Values estimated by a neural network for known or invented materials (not simulated directly)

ML-r2SCAN gives Ba2CoMgV [P4/mmm] a reflectance at 450 nm of 49.8 %.